# Approximate values from a learned model for known or invented materials (not first-principles results)

ML-r2SCAN and r2SCAN+rVV10 predicts that MgHCl [#60] has a static dielectric constant of 7.0.
ML-r2SCAN+rVV10 predicts that the (100) face of Cd3SeTe2 [#43] (from the bulk band edges) has an IP of 5.64 eV.
ML-r²SCAN gives Li2NiGe (lithium nickel germanide) [#216] a ħω_p (r²SCAN) of 6.79 eV.
ML-r²SCAN gives a SiZr gate electrode on a-HfO2 (remark: a learned potential made the glass; this method failed a lab check) an effective work function of 3.61 eV.
ML-r2SCAN with HSE06 band edges predicts that WN on top of InP (100) (remark: this method failed a lab check) has an n-type SBH of 0.19 eV.
ML-r2SCAN+rVV10 with HSE06 band edges predicts that single-layer α-In2Se3 (octahedral In down) supported on Mo (111) (remark: this method failed a lab check) has an n-type SBH of -0.11 eV.
ML-r2SCAN+rVV10 with HSE06 band edges gives a triclinic CaGe2O5 (010)/hexagonal MoTe2 (0001) junction a valence-band offset (CaGe2O5 minus MoTe2) of -3.22 eV.
ML-r²SCAN predicts that BaPdVO4 (barium palladium vanadium oxide) [#15] has a heat of formation of -2.29 eV per atom.
an ML model of a learned potential gives a-Si0.73Al0.27O1.288N0.385 a dens. of 2.57 g/cc.
ML-r²SCAN predicts that CoPd5ZnS2 [I-4m2] has a shear elastic modulus of 41.0 GPa.
ML-r²SCAN predicts that CuBe4 intermetallic [#87] has a bulk modulus B_0 of 140 GPa.
ML-r²SCAN predicts that a neutral O vacancy in Sc6TeO12 [R-3] (O-rich) has a formation energy E_f of 3.37 eV.
ML-r²SCAN predicts that the (001) face of vanadyl phosphate [#62] (from the bulk band edges) has an IP of 8.16 eV.
ML-r2SCAN+rVV10 gives a-Si0.8Hf0.2O1.405N0.396 (remark: a learned potential made the glass) a dens. of 3.79 g/cc.
ML-r2SCAN+rVV10 predicts that W(110) on TiSi2(001) (C49 structure) (remark: this method failed a lab check) has a reversible work per unit area to separate the interface into two free surfaces of 4.65 J/m².
ML-r2SCAN+rVV10 gives the (103) face of Zr3V2NiSe11 (zirconium vanadium nickel selenide) [#99] a work function of 5.38 eV.
ML-r2SCAN+rVV10 gives Sc2CuGa3 intermetallic [#25] a bulk modulus B_0 of 98 GPa.
ML-DD-RSH-CAM gives a Ti-on-Al substitution (Ti_Al) in Y3Ag4AlS8 (yttrium silver aluminum sulfide) [#12] (remark: further charges may be stable) a charge-state transition level (0/+1) referenced to the VBM of 0.72 eV.
ML-r²SCAN predicts that Mo and W on each other's sites in ordered Ho5Mo4.5W1.5Rh3 [#6] (charge: 0) has a site-exchange energy for two neighboring atoms of -0.22 eV.
ML-r2SCAN+rVV10 with HSE06 band edges predicts that Fm-3m NaCl(100) on Pnma TcP3(100) has a valence-band offset (NaCl minus TcP3) of -2.64 eV.
ML-HSEsol gives ordered ZnGe0.125Si0.875Sb2 [#82] a heat of formation of -0.01 eV per atom.
ML-r²SCAN gives a-B0.64K0.36O1.057N0.056 (remark: a learned potential made the glass) an ε_s of 5.95.
ML-r2SCAN+rVV10 gives BaScCuTe2S [Cmcm] a heat of formation of -1.54 eV per atom.
ML-r2SCAN+rVV10 gives a-Al10As50Se40 (remark: a learned potential made the glass) a dens. of 4.41 g/cc.
ML-r²SCAN predicts that Ta5Ge3 (tantalum germanide) [#140] has a mean linear CTE at room temperature of 7.4 10⁻⁶/K.
ML-r2SCAN+rVV10 gives amorphous Si69Al19B9Mg3 oxide (remark: a learned potential made the glass) a formation energy E_f of -2.96 eV per atom.
ML-HSE predicts that the (10-1) face of Li2SiS3 [#15] (from the bulk band edges) has an IP of 6.32 eV.
ML-r²SCAN gives ordered Li0.25K0.5Na0.25H [#63] an average electron effective mass of 0.69 m_0.
ML-r²SCAN predicts that the (10-14) surface of KNdO2 [R-3m] has an E_surf of 0.60 J/m².
ML-HSE predicts that ordered Al0.0625In0.5Ga0.4375Sb0.5As0.5 [#63] has a predicted energy gap of 0.45 eV.
ML-r2SCAN+rVV10 with HSE06 band edges predicts that cubic TbHg (110) on orthorhombic Sr2PdO3 (001) (remark: this method failed a lab check; 4f levels left out) has an n-type SBH of 0.36 eV.
ML-r2SCAN with HSE06 band edges gives Sc5Sn3 on top of 4H-SiC (000-1) (remark: this method failed a lab check) an n-type SBH of 1.04 eV.